ML-r²SCAN predicts that WCr2Si6 (C222) (at 300 K) has an isotopically pure lattice thermal conductivity of 18.0 W/(m K). ML-r²SCAN gives a-W0.51Cu0.49 (remark: a learned potential made the glass) a formation energy of 0.39 eV/atom. ML-r²SCAN+rVV10 predicts that a (010) slab of NaZn4AlAsP3 (Imm2) has a surface energy of 0.68 J/m2. ML-r²SCAN gives a (100) slab of BaIn2Si4 (Cmc21) a surface energy of 0.69 J/m2. ML-r²SCAN+U gives Ba3SrNi3C2O12 (R-3) (at 300 K) an isotopically pure lattice thermal conductivity of 1.63 W/(m K). ML-HSE06 + SOC predicts that MgTe/Hg0.4375Cd0.5625Te on Hg0.0625Cd0.9375Te(001) (remark: this method failed a lab check) has a hole barrier from the first layer into the second of -0.88 eV. ML-r²SCAN predicts that La2PdGa (P4/mmm) has a plasma frequency of 4.11 eV. ML-r²SCAN predicts that K2Ge(ClO3)6 (R-3) has a hole mass of 17.1 m_e.